Approximate values: calculated results with some random noise added.

Using approximate r2SCAN+rVV10 with HSE06 band edges, we find that the hole barrier from Ba2ZnO3 into Rh2S3 for a film of Ba2ZnO3(010) [C2/c] on Rh2S3(100) [Pbcn] is -0.4 eV.
Here the hole barrier from ZnS0.25Se0.75 into In0.25Al0.5Ga0.25P for ZnSSe (Se fraction 0.75)/In0.25Al0.5Ga0.25P (substrate: GaAs0.625P0.375(110)) is given by approximate HSE06 + SOC as about -0.2 eV.
In the case of crystalline Hf3TiN4 on an a-ZrO2 substrate (remark: a learned potential made the glass), the rigid work of separation from approximate r²SCAN is about 3.10 J m-2.
Approximate r²SCAN puts the lowest energy found at a separation of 3.88 Å relative to the nearest-neighbor pair (charge state -1) for Hf on Zr's site next to N on O's site in monoclinic ZrO2 (P21/c) at 0.0 eV.
With exchange and correlation described by approximate r2SCAN (VASP, relaxed, force limit: 0.01, spin orbit: False), the shift in the Schottky barrier for electrons for Sb for Si in plane 5 (site 1, with 4 Si as neighbours) at a contact of amorphous Mo0.33Si0.67 on Si, sample 3 is -1.37 eV.
Q: What is the approximate r²SCAN peak energy of the highest guest-atom jump for v_{S}-mediated N_{S} diffusion in zinc blende ZnS (charge state +1)? A: about 3.22 eV.
If approximate HSE06 + SOC is used for In0.9375Ga0.0625P0.5Sb0.5/Al0.8125Ga0.1875Sb on GaSb(001), the resulting hole barrier from In0.9375Ga0.0625P0.5Sb0.5 into Al0.8125Ga0.1875Sb is -0.18 eV.
Turning to Sb in place of Ge or Si at the interface of Si0.5Ge0.5 on Si(001) (1.69×10¹⁴ per cm²) (remark: the alloy is an ordered stand-in), the approximate r²SCAN energy at the substitutional site in the sixth Si atomic layer relative to the main interface site amounts to about 0.00 eV.
For the WSSe monolayer (S side down)/Pd(100) interface, the approximate r2SCAN+rVV10 unrelaxed W_sep is about 1.8 J m-2.
With approximate r2SCAN+rVV10 with HSE06 band edges, the electron Schottky barrier for the Ag(100) [Fm-3m]/TaON(11-1) [P2_1/c] contact (remark: this method failed a lab check: a barrier's change between two metals on one substrate) is -0.21 eV.
Here the charge-state transition level (0/-) referenced to the VBM for the v_{Si} defect in zircon (ZrSiO4) (remark: v_Si(0) can rearrange into a lower defect; the host may rearrange around v_Si(0); the host may rearrange around v_Si(-1); v_Si can rearrange into a lower defect) is given by approximate PBE0 as 2.43 eV.
Modelling a BiOCl/PbO van der Waals heterostructure with approximate r2SCAN+rVV10 with HSE06 band edges, one finds that the electron barrier from PbO into BiOCl is -2.68 eV.
Going by approximate r²SCAN, the E_seg at the most stable site for Sb in Ta at 750 K should be -0.68 eV.
Our approximate HSE06 estimate of the binding energy (neutral defects, positive = bound) for the (F_{O}–Nb_{Ti}) defect complex in anatase titanium dioxide (No. 141) is -0.17 eV.
Our approximate HSE06 estimate of the binding energy (neutral defects, positive = bound) for the (La_{Ca}–v_{F}) defect complex in calcium fluoride (No. 225) is 0.8 eV.
Based on approximate r²SCAN, the lowest energy found at a separation of 4.9 Å relative to the nearest-neighbor pair (charge state +2) for the (S_{P}–Si_{In}) defect complex in indium phosphide is estimated at about -0.29 eV.
Applied to O vacancy in beta-Ga2O3 (C2/m), approximate r²SCAN gives the metastable charge-state transition level (+/0) referenced to the VBM as about 1.51 eV.
The table lists the approximate r2SCAN+rVV10 with HSE06 band edges hole barrier from HgCdTe2 into Cu2CdSnTe4 for a film of HgCdTe2(001) [P-4m2] [zincblende (100)] on Cu2CdSnTe4(001) [I-42m] as 0.25 eV.
